Estimates, from a fitted model

Columns: ML-estimated optical dielectric constant; ML-estimated atomic volume [Å³]
ordered GaSb0.125As0.875: 11.7, 23
BiF4Na: 2.66, 14.3
BiN (bismuth nitride): 15.2, 17.9
SSb2Sn2Te4: 33.1, 30
F6PdTi: 2.70, 13.6
Se6SnZr2: 10.0, 26
Hg0.25Zn0.75S: 5.6, 21
Al0.64In0.13B0.0023Ga0.2277N: 4.56, 11.2
Si2Pt3O10: 5.6, 11.0
In3Li4O11Tb3: 3.81, 12.1
MgNd2O6Zr: 4.18, 12.8
Al2P: 11.4, 18.7
FeGa2Te4: 10.0, 29
Cd0.91Zn0.09As2 (space group I4_122): 11.4, 25
Cd0.89Zn0.11As2: 11.1, 25
LiClO3 (lithium chlorate): 2.49, 12.7
Al1.14Ga2.86Bi2O9: 4.11, 12.4
CoF6Fe: 2.81, 12.6
NbO3Tb: 6.1, 12.5
Al0.85In0.15N: 4.44, 11.1
FeS3Tb: 9.8, 19.2
ClLaO4W: 3.96, 16.0
In0.7B0.1As0.3P0.9: 10.9, 23
PO2: 2.61, 13.5